Properties predicted by machine learning for real and hypothetical materials (not calculations)

With ML-r2SCAN+rVV10, we obtain for glassy (ZrO2)0.781(TiO2)0.15(La2O3)0.07 (remark: a learned potential made the glass) an avg. CN of cations of 6.52.